Output of a DFT surrogate for materials that may not exist.

ZnCdSi2As4 (I-42m) was studied in ML-hybrid DFT (HSE06), where its estimated min. direct gap equals 0.97 eV.
Within ML-r2SCAN+U, Na4UF8 (Pnma) is found to have an estimated min. direct gap of 2.00 eV.
Within ML-hybrid DFT (HSE06), Cs₂GeHgS₄ (I4̄2d) is found to have an estimated min. direct gap of 3.22 eV.
Within ML-hybrid DFT (HSE06), C16H16Ag2F6N2O6S4 (P-1) is found to have an estimated min. direct gap of 3.90 eV.
Within ML-hybrid DFT (HSE06), GdNb₂NdO₈ (P4₁22) (remark: 4f levels left out) is found to have an estimated min. direct gap of 5.19 eV.
MoO₆SeTi (P2₁2₁2) was studied in ML-r2SCAN+U+rVV10, where its estimated min. direct gap equals 2.44 eV.
Within ML-r2SCANh, Ag₁₂Ge₅Mg₆PbS₂₄ (C2) is found to have an estimated min. direct gap of 1.51 eV.
Within ML-DFT (r2SCAN), F₁₅Ti₃Tl (R3̄c) is found to have an estimated min. direct gap of 4.09 eV.
Within ML-r2SCAN+U, NiHfF6 (Immm) is found to have an estimated min. direct gap of 5.34 eV.
Within ML-hybrid DFT (HSE06), Ba₃FeO₆ (C2/m) is found to have an estimated min. direct gap of 1.39 eV.
Within ML-r2SCAN+rVV10, CaSeSrTe (P4/nmm) is found to have an estimated min. direct gap of 2.23 eV.
SrAl₂O₄ (strontium monoaluminate) (P2₁/c) was studied in ML-DFT (r2SCAN), where its estimated min. direct gap equals 5.05 eV.